Output of a DFT surrogate for real and hypothetical materials (not calculations):

amorphous W72B28 | ML-r2SCAN (remark: a learned potential made the glass) | formation energy: 0.12 eV per atom
amorphous Ge20In9S47Se24 | ML-r2SCAN+rVV10 (remark: a learned potential made the glass) | formation energy: -0.27 eV per atom
amorphous Ge26Te17S57 | ML-r2SCAN+rVV10 (remark: a learned potential made the glass) | formation energy: -0.19 eV per atom
amorphous Al76Hf15Ti9 oxide | ML-r2SCAN+rVV10 (remark: a learned potential made the glass) | formation energy: -3.32 eV per atom